# Machine-learning estimates for real and hypothetical materials (not first-principles results)

Compound; Space group; System; Theory; Remark; Transition level above valence band (+1/0) [eV]
SrMg2As2; P-3m1; As vacancy; ML-r2SCAN with HSE06 band edges; further charges may be stable; 1.87
Ag2CuCoO4; P2/m; cobalt vacancy (VCo); ML-HSE06; further charges may be stable; 0.42
Ca4Si2O7F2; P2_1/c; manganese substituting for calcium (MnCa); ML-HSE06; further charges may be stable; 1.94
La2ScGaO6; P21/c; Mg on Ga's site; ML-r2SCAN with HSE06 band edges; further charges may be stable; 0.59
Cs2GaAlSe3S; C2/c; Si on Ga's site; ML-r2SCAN with HSE06 band edges; further charges may be stable; 2.69
RbSbF6; R-3; oxygen substituting for fluorine (OF); ML-HSE06; further charges may be stable; 1.81
Ba2SrTeO6; R-3; carbon substituting for oxygen (CO); ML-r2SCAN with HSE06 band edges; further charges may be stable; 3.16
Mg4Cd2In12Ga6S33; P2_1/c; sulfur vacancy (VS); ML-r2SCAN with HSE06 band edges; further charges may be stable; 1.61
Be2SnO4; R-3; oxygen self-interstitial (O_i); ML-DD-RSH-CAM; further charges may be stable; 2.32
Cs3Bi2Br9; P-3m1; selenium substituting for bromine (SeBr); ML-r2SCAN+rVV10 with HSE06 band edges; further charges may be stable; 0.68
SrMg2S3; P-3m1; sulfur vacancy (VS); ML-DD-RSH-CAM; further charges may be stable; 3.19
Ta2Pt3Se8; Pbam; selenium vacancy (VSe); ML-HSE06; further charges may be stable; 0.26